Rough figures, taken from calculations and perturbed at random

| Compound | Symmetry | Case | Functional | Remark | Result |
|---|---|---|---|---|---|
| wurtzite gallium(III) nitride | - | calcium–carbon defect pair (Ca_{Ga}–C_{N}) | approximate HSE | C_N–Ca_Ga(+4) may not be converged; the host may rearrange around C_N(+3) | binding energy of the complex (positive if bound) for C_{N}[+3] + Ca_{Ga}[+1] → (C_{N}-Ca_{Ga})[+4] 3.68 eV |
| cubic magnesia | #225 | titanium–gallium defect pair (Ti_{Mg}–Ga_{Mg}) | approximate HSE | - | binding energy of the complex (positive if bound) for E_F at midgap -0.75 eV |